ML estimates (not simulated directly)

[ML-r2SCAN+rVV10] Ca₄SbTe₃ (space group Cmmm, no. 65): bare conduction-electron plasma energy E_p = 2.24 eV
[ML-DFT (r2SCAN)] Y₂NbPt₄Si₃ (space group P4̄m2, no. 115): bare conduction-electron plasma energy E_p = 2.63 eV
[ML-DFT (r2SCAN)] Sc₅Ag₄ (space group C2/m, no. 12): bare conduction-electron plasma energy E_p = 2.39 eV
[ML-DFT (r2SCAN)] Ca₃Fe₇Rh₂ (space group R3̄m, no. 166): bare conduction-electron plasma energy E_p = 3.05 eV
[ML-DFT (r2SCAN)] Ta₄Si (space group Pmma, no. 51): bare conduction-electron plasma energy E_p = 2.57 eV
[ML-DFT (r2SCAN)] La₂Ni₂Bi₁₀P₃ (space group Cmcm, no. 63): bare conduction-electron plasma energy E_p = 2.91 eV
[ML-DFT (r2SCAN)] Mg2ZnSn (space group Amm2): bare conduction-electron plasma energy E_p = 6.23 eV
[ML-r2SCAN+rVV10] Sr₃In₂Cu₃Bi₅ (space group R3m, no. 160): bare conduction-electron plasma energy E_p = 2.33 eV
[ML-DFT (r2SCAN)] Sr6NiGa2 (space group P-62m): bare conduction-electron plasma energy E_p = 1.95 eV
[ML-DFT (r2SCAN)] Y₆Fe₂Pd (space group Immm, no. 71): bare conduction-electron plasma energy E_p = 1.62 eV
[ML-DFT (r2SCAN)] Ca₃GaZn₂ (space group P4/mmm, no. 123): bare conduction-electron plasma energy E_p = 5.85 eV
[ML-DFT (r2SCAN)] Ba₂YPtO₆ (space group Fm3̄m, no. 225): bare conduction-electron plasma energy E_p = 1.65 eV